README: all listed values are machine-learned estimates of what the stated method would give and should not be cited as calculations or measurements. Some random noise has been added.

The estimated DFT-HSE06 result for the binding energy E_b for neutral defects (positive if bound) of a F–Ni defect pair (F(i)–Ni(i)) in CuAu-I ordered InGaAs2 (an ordered alloy) is 1.0 eV.
Our estimated DFT-HSE06 estimate of the pairing energy for neutral pair from neutral constituents (energy released on pairing) for the V_Al-Cr_i complex in AlAs is 4.3 eV.
Question: For In(101) bonded to Mo2C(111) with S at 12.2 atoms per nm² in between (remark: not checked against measurements), what is the relaxed film-substrate work of separation in estimated DFT-r2SCAN? Answer: 1.2 J/m2.
System: Co(0001) on α-cristobalite-type SiO2(101) with C at a dose of 9.8e14 cm^-2 where the two meet (remark: this method failed a lab check: a work of adhesion's change between two substrates); functional: estimated r2SCAN+rVV10; relaxed work of adhesion: 0.4 J/m2.
The value we adopt for the estimated DFT-HSE06 complex binding energy for neutral defects (positive = bound) of the Ba_Si–Li_i complex in zincblende SiGe (an ordered alloy) is about 1.7 eV.
In estimated DFT-HSE06, the pair binding energy (neutral defects, positive means attraction) associated with the vacancy-manganese pair (v_{Si}–Mn_{Si}) in N2OSi2 (Cmc2_1) is 3.46 eV.
Going by estimated DFT-r2SCAN, the relaxed work of separation for an overlayer of Cu(001) on Sb2O3(100) with 1.1e15 atoms/cm² of Cl at the buried interface (remark: not checked against measurements) should be about 0.2 J/m2.
Here the minimum segregation energy (interface minus semiconductor interior, at the most favourable site) for a single Li interstitial at the Li (bcc)/Ge(111) interface (remark: an idealized interface) is given by estimated DFT-r2SCAN as -0.26 eV.
The estimated DFT-r2SCAN data give the segregation energy for an extra Au atom between lattice sites sitting between the V3Ge (relaxed from COD 1538974) film and the Si(111) surface (remark: an idealized interface) as -2.2 eV.
